Machine-learning estimates for materials that may not exist:

ML-DFT-r2SCAN predicts that a neutral Ca vacancy defect in tetragonal Ca5SnP [P4/mmm, #123] (Ca-rich conditions) has a defect formation enthalpy ΔH_f of 0.41 eV.

ML-DFT-r2SCAN gives a neutral Au vacancy defect in tetragonal Mg2CoAuN [P4/mmm, #123] (Au-rich conditions) a defect formation enthalpy ΔH_f of 1.48 eV.